Estimates from a network trained on simulations

ML-r2SCAN+rVV10 gives tetragonal HgMgSi2As4 (I-4, #82) a mean lattice thermal conductivity with one isotope of each element at 300 K by the Boltzmann equation in r2SCAN of 3.6 W/(m K).